melt-quenched amorphous Si0.94Al0.06O1.133N0.558 | ML-r2SCAN meta-GGA (remark: a learned potential made the glass) | predicted E_g including tail states: 3.81 eV
fcc Cu(110)/wurtz-kesterite Ag2ZnSiS4(010) contact | ML-r²SCAN+rVV10 with HSE06 band edges (remark: this method failed a lab check) | Schottky barrier to the conduction band: 1.32 eV
GaVO4 [P3121], interstitial V | ML-HSE06 hybrid DFT (remark: further charges may be stable) | (0/+) donor level above the valence band: 3.96 eV
Ca4ZnSn2N6 [Fddd], at 300 K | ML-r2SCAN meta-GGA | isotopically pure lattice thermal conductivity: 2.60 W m-1 K-1
orthorhombic LaScO3(001)/orthorhombic MgGeN2(010) heterojunction | ML-r²SCAN+rVV10 with HSE06 band edges | valence band step from MgGeN2 to LaScO3: -1.18 eV
BaMg5Bi4 [P-3m1], O(Bi) | ML-r²SCAN+rVV10 with HSE06 band edges (remark: further charges may be stable) | (0/+) donor level above the valence band: 0.45 eV
Na2TiCl4 [Pbam] | ML-r²SCAN+U+rVV10 | predicted band-gap energy: 2.23 eV
Al4Cr3Co3Ge4 [R3m] | ML-r2SCAN meta-GGA | predicted band-gap energy: 0.00 eV
antifluorite Li2O(111)/antifluorite Na2Te(110) junction | ML-r²SCAN+rVV10 (remark: this method failed a lab check) | separation work: 0.28 J/m2
Hf6ZrTiN8 [R3m] | ML-r2SCAN meta-GGA | bulk modulus B: 275 GPa
cubic Nb3Ge(110)/tetragonal KrF2(101) contact | ML-r²SCAN+rVV10 with HSE06 band edges (remark: this method failed a lab check) | Schottky barrier to the conduction band: 0.82 eV
Rb2SiF6 [I4/m] | ML-HSE06 hybrid DFT | predicted band-gap energy: 9.62 eV